Machine-learning estimates, not calculations

| compound | method | remark | work of separation W_sep [J/m²] |
|---|---|---|---|
| P63/mmc PtSn(10-11) on Pnma ThSe2(100) | surrogate r2SCAN+rVV10 | this method failed a lab check: work of separation | 1.16 |
| α-Pt2Si(112) on top of ilmenite-type CaSnO3(01-12) | surrogate r2SCAN+rVV10 | this method failed a lab check: work of separation | 1.7 |
| P63/mmc La(0001) on I4/mmm TaNi2(112) | surrogate r2SCAN+rVV10 | - | 3.61 |
| hexagonal LaCu2(0001) on top of rhombohedral ScCl3(0001) | surrogate r2SCAN+rVV10 | this method failed a lab check: work of separation | 0.6 |
| P4/nmm Ta2Se(001) on Pnnm OsSb2(101) | surrogate r2SCAN+rVV10 | this method failed a lab check: work of separation | 0.79 |
| Pm-3m LaZn(111) on P-3m1 BaMg2P2(0001) | surrogate r2SCAN+rVV10 | this method failed a lab check: work of separation | 1.35 |
| P42/mnm RuO2(101) on P-4m2 Ga2AsP(001) [zincblende (100)] | surrogate r2SCAN+rVV10 | this method failed a lab check: work of separation | 1.04 |
| R-3 Mo3Te4(01-12) on Fd-3m Bi2Ru2O7(110) | surrogate r2SCAN+rVV10 | - | 1.03 |
| δ-NbN(100) on top of trirutile Bi2MgO6(100) | surrogate r2SCAN+rVV10 | this method failed a lab check: work of separation | 4.49 |
| body-centered tetragonal In(001) on top of tetragonal Zr2Si(001) | surrogate r2SCAN+rVV10 | - | 2.6 |
| I4/mmm WSi2(001) on P-3m1 Sc2C(01-11) | surrogate r2SCAN+rVV10 | - | 3.96 |
| hexagonal YB2(10-10) on top of hexagonal ZnS(0001)A [4H polytype] | surrogate r2SCAN+rVV10 | this method failed a lab check: work of separation | 2.06 |
| tetragonal TeO2(110) on top of rhombohedral YOF(0001) | surrogate r2SCAN+rVV10 | - | 0.47 |
| cubic DyH2(111) on top of B2 HoMg(100) | surrogate r2SCAN+rVV10 | - | 1.51 |
| B2 TiRe(110) on top of L12 NbRh3(100) | surrogate r2SCAN+rVV10 | - | 5.25 |
| Fdd2 Ag2O3(010) on Fm-3m Li2Se(110) | surrogate r2SCAN+rVV10 | - | 2.13 |